These calculated values have been blurred a little, so none is exact

crystal  space group  case  method  remark  result
wurtzite ZnO  -  As_i diffusion, +3 charge state  approximate DFT (r2SCAN)  In r2SCAN a form with the displaced host atom further from the guest, or the host further rearranged, lies up to 0.4 eV below the lowest compact form  (0 0 1) in-plane migration barrier 1.13 eV
monoclinic HfO2  -  substitutional carbon impurity at the oxygen site adjacent to an oxygen monovacancy  approximate hybrid DFT (HSE06)  C_O–v_O(+6) may not be converged  transition level ε(6+/4+) measured from the VBM 1.75 eV
wurtzite GaN  P63mc  substitutional oxygen impurity at the nitrogen site adjacent to a substitutional sulfur impurity at the nitrogen site  approximate hybrid DFT (HSE06)  -  transition level ε(2+/0) measured from the VBM 3.14 eV
β-Si3N4  P63/m  Hf on Si's site next to Si on N's site  approximate hybrid DFT (HSE06)  -  pairing energy for (Hf_Si–Si_N)^{×} formed from Hf_Si^{×} + Si_N^{×} (positive = bound) 0.37 eV